Estimates for ideal, clean interfaces

Calculations on the Ta-terminated CuAl2-type ditantalum boride (001)–rhodium(111) interface with ML-r2SCAN+rVV10 (remark: this method has passed no lab check, and failed one on pairs that react) yield a W<sub>sep</sub> of 6.09 J m-2.
Calculations on cubic TmAu(100) covered by cubic molybdenum(110) with ML-r2SCAN+rVV10 yield a W<sub>sep</sub> of 3.38 J m-2.
Calculations on Fm-3m HfO2(111) on F-43m BeSe(111)A with ML-r2SCAN+rVV10 yield a W<sub>sep</sub> of 1.82 J m-2.
Calculations on cubic thorium mononitride (110) covered by cubic mercury polonide (110) with ML-r2SCAN+rVV10 yield a W<sub>sep</sub> of 1.97 J m-2.
Calculations on trigonal Ho<sub>2</sub>O<sub>2</sub>Se(0001) covered by monoclinic bismuth vanadate (11-1) with ML-r2SCAN+rVV10 yield a W<sub>sep</sub> of 0.85 J m-2.
With ML-r2SCAN+rVV10, we obtain for rhombohedral barium hexafluorogermanate (01-12) covered by rhombohedral Mo<sub>3</sub>Te<sub>4</sub>(10-11) (remark: this method failed a lab check: work of separation) a W<sub>sep</sub> of 0.33 J m-2.
Calculations on tetragonal pentatungsten trisilicide (101) covered by orthorhombic Nb<sub>3</sub>B<sub>4</sub>(001) with ML-r2SCAN+rVV10 yield a W<sub>sep</sub> of 5.15 J m-2.
Calculations on the orthorhombic perovskite-type yttrium orthoaluminate (001)–gold(001) interface with ML-r2SCAN+rVV10 (remark: this method failed a lab check: a work of adhesion's change between two substrates) yield a W<sub>sep</sub> of 1.02 J m-2.
Calculations on Fd-3m ScNi2(110) on F-43m LiAlGe(110) with ML-r2SCAN+rVV10 (remark: this method failed a lab check: work of separation) yield a W<sub>sep</sub> of 3 J m-2.
Calculations on P42/mnm MgH2(110) on I4/mmm Ba2HfS4(110) with ML-r2SCAN+rVV10 yield a W<sub>sep</sub> of 0.78 J m-2.
With ML-r2SCAN+rVV10, we obtain for tetragonal silver indium sulfide (101) covered by cubic lanthanum dihydride (111) (remark: this method failed a lab check: work of separation) a W<sub>sep</sub> of 1.98 J m-2.
With ML-r2SCAN+rVV10, we obtain for hexagonal beryllium oxide (11-20) covered by tetragonal pentavanadium trisilicide (110) (remark: this method failed a lab check: work of separation) a W<sub>sep</sub> of 1.52 J m-2.
Calculations on P-62m TaN(10-10) on I41/amd TiO2(101) with ML-r2SCAN+rVV10 (remark: this method failed a lab check: work of separation) yield a W<sub>sep</sub> of 2.78 J m-2.
With ML-r2SCAN+rVV10, we obtain for cubic SrPd<sub>2</sub>(100) covered by cubic LaMg<sub>3</sub>(100) a W<sub>sep</sub> of 2.53 J m-2.
With ML-r2SCAN+rVV10, we obtain for rhombohedral Ba<sub>2</sub>PCl(10-14) covered by cubic carbon(111) a W<sub>sep</sub> of 1.58 J m-2.
Calculations on cubic Mo<sub>3</sub>Ga(110) covered by tetragonal iron platinum (001) with ML-r2SCAN+rVV10 yield a W<sub>sep</sub> of 5.61 J m-2.
Calculations on cubic indium phosphide (111)B covered by hexagonal cadmium selenide (0001)A with ML-r2SCAN+rVV10 yield a W<sub>sep</sub> of 1.93 J m-2.
Calculations on cubic calcium selenide (100) covered by cubic Ti<sub>3</sub>InN(100) with ML-r2SCAN+rVV10 (remark: this method failed a lab check: work of separation) yield a W<sub>sep</sub> of 1.31 J m-2.
Calculations on cubic LiZn(100) covered by cubic gold(100) with ML-r2SCAN+rVV10 yield a W<sub>sep</sub> of 2.45 J m-2.
With ML-r2SCAN+rVV10, we obtain for monoclinic magnesium metavanadate (001) covered by trigonal selenium(10-10) a W<sub>sep</sub> of 0.26 J m-2.
Calculations on orthorhombic Mg<sub>2</sub>PN<sub>3</sub>(100) covered by rhombohedral calcium stannate (0001) with ML-r2SCAN+rVV10 yield a W<sub>sep</sub> of 1.34 J m-2.
With ML-r2SCAN+rVV10, we obtain for orthorhombic trinickel boride (001) covered by cubic cobalt disilicide (111) a W<sub>sep</sub> of 4.02 J m-2.
Calculations on Pm-3m MgAu(111) on P63/mcm Sc5Si3(0001) with ML-r2SCAN+rVV10 yield a W<sub>sep</sub> of 2.8 J m-2.
With ML-r2SCAN+rVV10, we obtain for P6222 NbGe2(0001) on R-3m Sb(0001) a W<sub>sep</sub> of 1.15 J m-2.